These calculated values have been blurred a little, so none is exact

Mg at a site normally held by Hf paired with Sc substituting for Hf at nearest-neighbour distance in HfO2 [Pca21] was studied in approximate HSE06 (remark: the host may rearrange around Mg_Hf(+1)), where its charge-conserving binding energy for Mg_Hf(+1) + Sc_Hf(-1) → Mg_Hf–Sc_Hf(0) equals 1.02 eV.